Estimated by a model fitted to DFT

Within ML-HSE06, a Ni interstitial complexed with a Hf substitutional on Ge (Niᵢ–Hf_Ge) in alpha-quartz GeO₂ (P3₁21, #152) is found to have an Eb (neutral pair from neutral constituents, energy cost of separating the pair) of 0.19 eV.

Within surrogate HSE06, a Na interstitial complexed with an As substitutional on Ga (Naᵢ–As_Ga) in zinc-blende GaSb (F-43m, #216) is found to have an Eb (EF at midgap, energy cost of separating the pair) of 0.23 eV.

A Ge substitutional on Ga complexed with a C substitutional on As (Ge_Ga–C_As) in zinc-blende GaAs (F-43m, #216) was studied in surrogate HSE06, where its Eb (EF at the VBM, energy cost of separating the pair) equals 0.34 eV.

Within estimated HSE06, a C interstitial complexed with an As substitutional on N (Cᵢ–As_N) in beta-Si₃N₄ (P6₃/m, #176) is found to have an Eb (As_N⁰ + Cᵢ⁰ → (As_N-Cᵢ)⁰, energy cost of separating the pair) of 1.09 eV.

Within ML-predicted HSE06, a Ca substitutional on Hf complexed with a Ca substitutional on Hf (Ca_Hf–Ca_Hf) in ordered Hf₀.₅Zr₀.₅O₂ (Pc, #7) (an ordered alloy) is found to have an Eb (Ca_Hf²⁻ + Ca_Hf⁰ → (Ca_Hf-Ca_Hf)²⁻, energy cost of separating the pair) of 0.49 eV.

Within ML-predicted HSE06, Ge on Y's site next to Sc on Y's site in cubic Y2O3 (Ia-3) is found to have an Eb (neutral pair from neutral constituents, energy cost of separating the pair) of 0.19 eV.

An O monovacancy complexed with a Se substitutional on O (V_O–Se_O) in alpha-Al₂O₃ was studied in ML-estimated HSE06, where its Eb (Se_O⁰ + V_O²⁻ → (Se_O-V_O)²⁻, energy cost of separating the pair) equals 1.42 eV.

A C interstitial complexed with a Zn substitutional on Sn (Cᵢ–Zn_Sn) in α-SnO (P4/nmm, #129) was studied in ML-estimated HSE06, where its Eb (Zn_Sn²⁻ + Cᵢ²⁺ → (Zn_Sn-Cᵢ)⁰, energy cost of separating the pair) equals 1.94 eV.